Estimates only: a machine-learned model predicted what each named method would give, and no value below is a calculation or measurement. Some random noise has been added.

The ML-r2SCAN prediction for the film-substrate work of separation (including relaxation, with the impurity remaining on the surface where it is more stable) of the interface between Ag(111) and W-ended WC(0001) (tungsten carbide structure) containing an amount of C equivalent to 0.86 ML (remark: not checked against measurements) is 1.48 J/m2.
The short answer is that the ML-r2SCAN+rVV10 relaxed separation work for the Ag(001)-on-paratellurite-type TeO2(101) interface carrying a sheet density of 4.6e14 H atoms per cm² (remark: this method failed a lab check: a work of adhesion's change between two substrates) is 0.4 J/m2.
For W(110) in contact with rock salt-type NaF(001) across an interface containing an amount of Mn equivalent to 0.92 ML (remark: not checked against measurements), we find the ML-r2SCAN relaxed separation work to be 0.5 J/m2.
At the ML-r2SCAN+rVV10 level, the impurity-modified work of separation for Mo-ended SrMoO3(001) (cubic perovskite structure) coated with In(101), with B at 5.1 atoms per nm² at the boundary (remark: this method has passed no lab check, and failed one on pairs that react) is 1.3 J/m².
Note on the Pb(111)/Hf-ended aluminium diboride-type HfB2(0001) interface with 1.43 ML of H (remark: not checked against measurements): film-substrate work of separation (including relaxation, with the impurity remaining on the surface where it is more stable) with ML-r2SCAN is about 0.5 J/m².
The ML-r2SCAN impurity-modified work of separation for the Nb(110)-on-rock salt-type TiN(001) interface carrying Ti impurities at 2.2e14 cm⁻² (remark: not checked against measurements) is about 2.22 J/m².
At the ML-r2SCAN+rVV10 level, the relaxed separation work for the CuZn(110)/N-ended TaN(0001) (tungsten carbide structure) boundary decorated with Cl at an areal density of 9.4 nm^-2 (remark: this method has passed no lab check, and failed one on pairs that react) is 0.54 J/m².
Going by ML-r2SCAN, the relaxed work of separation (cost per unit area of detaching the film, with the impurity on the more favourable face) for the Rh(111)/OsO2(101) (rutile structure) stack with an amount of Ti equivalent to 2/3 ML between the layers (remark: not checked against measurements) should be 4.2 J/m².
[ML-r2SCAN+rVV10] The interfacial work of separation for Os(0001) deposited over Si at a dose of 6.6e14 cm^-2 on ZrO2-ended BaZrO3(001) (cubic perovskite structure) (remark: this method failed a lab check: a work of adhesion's change between two substrates) is about 1.43 J/m2.
When the Rh(001)/tetragonal zirconia-type HfO2(001) boundary decorated with 3/4 ML of C (remark: not checked against measurements) is treated with ML-r2SCAN, the interfacial work of separation (both surfaces relaxed, impurity retained by the one that binds it more strongly) is about 0.4 J/m2.
Turning to Cr(110) deposited over 1.3e15 P atoms per square centimetre on Pb-ended tetragonal perovskite-type PbTiO3(100) (remark: not checked against measurements), the ML-r2SCAN relaxed interfacial work of separation amounts to 0.1 J/m2.
Entry for In(101) on polar orthorhombic hafnia-type HfO2(100) with 2.6 atoms/nm² of C trapped beneath the film (remark: not checked against measurements): ML-r2SCAN relaxed adhesion energy (work per area to split the interface, minimized over which surface keeps the impurity) = about 0.6 J/m2.
